Surrogate-model predictions

rhombohedral Tl$_{2}$O(0001) on top of trigonal TiS$_{2}$(0001) was studied in estimated r2SCAN+rVV10, where its work of separation (WoS) equals 0.42 J/m2.
rhombohedral Mo$_{3}$Te$_{4}$(10-11) on top of cubic TaN(100) was studied in estimated r2SCAN+rVV10, where its work of separation (WoS) equals 1.38 J/m2.
Within estimated r2SCAN+rVV10, tetragonal TiAl$_{3}$(101) on top of cubic Nb(100) is found to have a work of separation (WoS) of 3.8 J/m2.
cubic ThSe(100) on top of trigonal Ta$_{2}$C(10-10) was studied in estimated r2SCAN+rVV10, where its work of separation (WoS) equals 3.26 J/m2.
Within estimated r2SCAN+rVV10, V(110) on TiB(101) (FeB structure) (remark: this method has passed no lab check, and failed one on pairs that react) is found to have an interfacial cleavage energy of 5.06 J/m2.
Within estimated r2SCAN+rVV10, cubic HfB$_{12}$(111) on top of orthorhombic YAlO$_{3}$(110) (remark: this method failed a lab check: work of separation) is found to have a work of separation (WoS) of 2.15 J/m2.
Within estimated r2SCAN+rVV10, cubic CoGa(110) on top of cubic TmMg(110) is found to have a work of separation (WoS) of 3.04 J/m2.
cubic YbHg(110) on top of tetragonal ThOS(001) was studied in estimated r2SCAN+rVV10 (remark: this method failed a lab check: work of separation), where its work of separation (WoS) equals 1.14 J/m2.
Within estimated r2SCAN+rVV10, the interface between Au(001) and NiSi$_{2}$(110) (fluorite type) (remark: this method has passed no lab check, and failed one on pairs that react) is found to have an interfacial cleavage energy of 2.46 J/m2.
Within estimated r2SCAN+rVV10, cubic LiZn(110) on top of orthorhombic YF$_{3}$(010) (remark: this method failed a lab check: work of separation) is found to have a work of separation (WoS) of 0.71 J/m2.
the interface between Y(0001) and La-terminated La$_{2}$SiO$_{5}$(010) (X1 oxyorthosilicate type) was studied in estimated r2SCAN+rVV10 (remark: this method failed a lab check: a work of adhesion's change between two substrates), where its interfacial cleavage energy equals 1.44 J/m2.
P6/mmm YGa2(11-20) on I4/mcm CuAl2(110) was studied in estimated r2SCAN+rVV10, where its work of separation (WoS) equals 2.3 J/m2.
Within estimated r2SCAN+rVV10, hexagonal NiAs(10-11) on top of tetragonal LuPO$_{4}$(100) (remark: this method failed a lab check: work of separation) is found to have a work of separation (WoS) of 0.7 J/m2.
hexagonal Pd$_{2}$Si(10-10) on top of cubic V(110) was studied in estimated r2SCAN+rVV10, where its work of separation (WoS) equals 4.26 J/m2.
hexagonal WN(10-12) on top of cubic BaO(100) was studied in estimated r2SCAN+rVV10 (remark: this method failed a lab check: work of separation), where its work of separation (WoS) equals 1.69 J/m2.
R-3m SrZrN2(10-14) on F-43m TiCoSb(110) was studied in estimated r2SCAN+rVV10, where its work of separation (WoS) equals 1.48 J/m2.
orthorhombic BaCl$_{2}$(001) on top of orthorhombic SrCaSi(001) was studied in estimated r2SCAN+rVV10, where its work of separation (WoS) equals 0.99 J/m2.
trigonal TiSe$_{2}$(0001) on top of rhombohedral RbTmO$_{2}$(0001) was studied in estimated r2SCAN+rVV10 (remark: this method failed a lab check: work of separation), where its work of separation (WoS) equals 0.43 J/m2.
orthorhombic Ga(001) on top of orthorhombic Co$_{2}$Si(100) was studied in estimated r2SCAN+rVV10, where its work of separation (WoS) equals 3.86 J/m2.
Within estimated r2SCAN+rVV10, tetragonal TaO$_{2}$(110) on top of orthorhombic PtSi(100) is found to have a work of separation (WoS) of 1.68 J/m2.
orthorhombic Ru$_{5}$Si$_{3}$(110) on top of orthorhombic PtGe(101) was studied in estimated r2SCAN+rVV10, where its work of separation (WoS) equals 3.73 J/m2.
P-3m1 MgCl2(0001) on Pn-3m SiC2N4(110) was studied in estimated r2SCAN+rVV10, where its work of separation (WoS) equals 0.05 J/m2.
Within estimated r2SCAN+rVV10, cubic DyH$_{2}$(110) on top of cubic InAs(110) (remark: this method failed a lab check: work of separation) is found to have a work of separation (WoS) of 1.15 J/m2.
P-6m2 MoP(10-10) on Pnna BiTaO4(110) was studied in estimated r2SCAN+rVV10 (remark: this method failed a lab check: work of separation), where its work of separation (WoS) equals 1.21 J/m2.